two-layer PdBiTe slab
functional: ML-r²SCAN+rVV10
remark: this method failed a lab check
interfacial work of separation: 0.56 J/m²

two-layer CuAuBr4 slab
functional: ML-r²SCAN+rVV10
remark: this method failed a lab check
interfacial work of separation: 0.25 J/m²